Values estimated by a neural network for real and hypothetical materials

When N-site O in MgB9N (No. 166) is calculated with ML-r²SCAN with HSE06 band edges (remark: further charges may be stable), the charge-state transition level (+/0) referenced to the VBM is 2.37 eV.

When O-site B in LaYTa2O8 (No. 5) is calculated with ML-r²SCAN with HSE06 band edges (remark: further charges may be stable), the charge-state transition level (+/0) referenced to the VBM is 3.66 eV.